Estimates for ideal, clean interfaces

## BaNiO₃(11-20) with a MoC(11-20) overlayer
surrogate r2SCAN+rVV10 results
remark: this method failed a lab check: work of separation
ideal work of separation (W$_{sep}$): 1.98 J/m^2

## cubic TaN(100)/anti-ThCr2Si2-type Gd$_2$BiO$_2$(001)
surrogate r2SCAN+rVV10 results
ideal work of separation (W$_{sep}$): 1.84 J/m^2

## δ-Ni$_2$Si(100)/cubic Na$_2$Se(110)
surrogate r2SCAN+rVV10 results
remark: this method failed a lab check: work of separation
ideal work of separation (W$_{sep}$): 1.2 J/m^2

## B2 TiTc(110)/bcc V(100)
surrogate r2SCAN+rVV10 results
ideal work of separation (W$_{sep}$): 4.57 J/m^2

## P63/mmc Cr2AlC(0001) on Cmcm YGe3(001)
surrogate r2SCAN+rVV10 results
ideal work of separation (W$_{sep}$): 3.47 J/m^2

## P-421m BaSe3(100) on F-43m AlSb(111)B
surrogate r2SCAN+rVV10 results
ideal work of separation (W$_{sep}$): 1.3 J/m^2

## F-43m InAs(110) on P4/nmm PrOBr(001)
surrogate r2SCAN+rVV10 results
ideal work of separation (W$_{sep}$): 0.27 J/m^2

## rhombohedral Ni$_3$S$_2$(10-11)/cubic ZnSe(110)
surrogate r2SCAN+rVV10 results
remark: this method failed a lab check: work of separation
ideal work of separation (W$_{sep}$): 0.45 J/m^2